According to ML-r2SCAN, Sr₃CaY₄Ge₈Pt₄ (P4̄) has an elastic modulus c33 of 128 GPa.
At the ML-r2SCAN level, Ni₂SiAl₂O₇ (I4/mmm) shows an elastic modulus c33 of 351 GPa.
According to ML-r2SCAN, Zr3Nb3Pd2 (R32) has an elastic modulus c33 of 222 GPa.
At the ML-r2SCAN level, TiNiN (Pnma) shows an elastic modulus c33 of 437 GPa.
At the ML-r2SCAN+rVV10 level, Ba₇MgSe₆S₂ (P2/c) shows an elastic modulus c33 of 71 GPa.
At the ML-r2SCAN level, La₃Hf₁₁Zr₂Cu₄Ru₁₂ (Pnc2) shows an elastic modulus c33 of 207 GPa.
At the ML-r2SCAN level, TiNi₃Sb₄ (P3̄m1) shows an elastic modulus c33 of 179 GPa.
At the ML-r2SCAN level, NiIn₆Au (P4/mmm) shows an elastic modulus c33 of 95 GPa.